Approximate values from a learned model for known or invented materials

Compound, Space group, Functional, Conduction-band effective mass [mₑ]
ZnBa2C4, Pbcm, ML-r²SCAN, 0.68
Ti2Ni3O7, I4/mmm, "ML-r2SCAN, over all directions", 1.10
MoNa2Cl6, P-3m1, ML-r2SCAN+U, 3.3
Al3Sc2Lu3O12, Ia-3d, ML-r²SCAN, 0.83
RuVLu4O8, C2/m, ML-r2SCAN+U, 6.1
Tl16Si7Sn8GeS32, P1, ML-r2SCAN+rVV10, 0.78
Cs8TeSe3, I4/mmm, ML-r²SCAN, 0.36
RhCr2ScNa4O8, P2/m, ML-r²SCAN, 3.3
BiUCeO6, P-31c, ML-r2SCAN+U, 38
Ta2BaK2O7, Cmcm, ML-r²SCAN, 0.53
CaW2P2O8, P-1, ML-r2SCAN+U, 2.57
KBaPdTaO6, F-43m, ML-r2SCAN+rVV10, 0.37
C11H16N2O2S, Pna21, ML-r2SCAN+rVV10, 6.4
GaVO4, P-1, ML-r²SCAN, 9.5
Mg30MnNbO32, P3121, ML-r2SCAN+U, 1.47
NaMg4As5PtSe10S2, P-1, "ML-HSE06 with spin-orbit coupling where it matters, over all directions", 0.52
ScS2H, Pmn21, ML-r2SCAN+rVV10, 1.17
Re2MgCa4O12, R-3m, ML-r²SCAN, 1.84
Ba3Sn2MoO9, C2/m, ML-r2SCAN+U, 3.9
MnTi3O8, P-4m2, ML-r²SCAN, 1.31
WZnO4, P2/c, ML-r²SCAN, 1.46
CrRhO3, P2/m, ML-r2SCAN+U, 1.89
GaNaI3, P21/m, ML-r2SCAN+rVV10, 1.15
TaSbO5, Pnma, ML-r²SCAN, 0.55
C12H22Co5S14, P-1, ML-r2SCAN+rVV10, 11.0
C20H8Te2, P21/c, ML-r2SCAN+rVV10, 2.8
ThOSe, P4/nmm, ML-r²SCAN, 0.43
NiSO4, Pmn21, ML-r2SCAN+U, 17.7
Sr2InCu2AlO7, P-1, ML-r²SCAN, 5.1
Ga3KAs2Se2, P-4m2, ML-r2SCAN+rVV10, 0.139
Ga2TiMg2Se3S4, C2/c, "ML-HSE06 with spin-orbit coupling where it matters, over all directions", 0.70
Na10S19, I213, ML-r²SCAN, 2.8